Estimated by a model fitted to DFT

{"formula": "Cu₂GeS₃(010) (Cc)/Ca₂GeO₄(010) (Pnma)", "xc": "ML-predicted r²SCAN+rVV10", "work of separation [J/m²]": 1.13}
{"formula": "AuZn(110) (Pm3̄m)/VB(010) (Cmcm)", "xc": "ML-predicted r²SCAN+rVV10", "work of separation [J/m²]": 3.29}
{"formula": "Nb₅B₆(010) (Cmmm)/4H SiC(101̄0)", "xc": "ML-predicted r²SCAN+rVV10", "remark": "this method failed a lab check: work of separation", "work of separation [J/m²]": 4.65}
{"formula": "Ti₃AlC(110) (Pm3̄m)/LaLuO₃(100) (Pnma)", "xc": "ML-predicted r²SCAN+rVV10", "remark": "this method failed a lab check: work of separation", "work of separation [J/m²]": 2.47}
{"formula": "Fm-3m AcH2(111) on P4/mmm FePd(101)", "xc": "ML-predicted r²SCAN+rVV10", "work of separation [J/m²]": 2.23}
{"formula": "P63/mmc AuSn(10-11) on Pm-3m SrHg(110)", "xc": "ML-predicted r²SCAN+rVV10", "work of separation [J/m²]": 1.75}
{"formula": "SrRuO₃(010) (Pnma)/YCo₅(101̄0) (P6/mmm)", "xc": "ML-predicted r²SCAN+rVV10", "work of separation [J/m²]": 3.75}
{"formula": "Pt₂Ge(101̄1) (P6̄2m)/BaTe(100) (Fm3̄m)", "xc": "ML-predicted r²SCAN+rVV10", "remark": "this method failed a lab check: work of separation", "work of separation [J/m²]": 1.15}
{"formula": "NbB(111) (Cmcm)/Y₃Ge₅(011) (Fdd2)", "xc": "ML-predicted r²SCAN+rVV10", "work of separation [J/m²]": 3.05}
{"formula": "HfH₂(112) (I4/mmm)/MoO₂(101) (P4₂/mnm)", "xc": "ML-predicted r²SCAN+rVV10", "work of separation [J/m²]": 2.84}
{"formula": "Pt(111) (Fm3̄m)/VIr₃(100) (Pm3̄m)", "xc": "ML-predicted r²SCAN+rVV10", "work of separation [J/m²]": 5.73}
{"formula": "Zr₅Al₃C(101̄0) (P6₃/mcm)/Bi₂GeO₅(110) (Cmc2₁)", "xc": "ML-predicted r²SCAN+rVV10", "remark": "this method failed a lab check: work of separation", "work of separation [J/m²]": 2.63}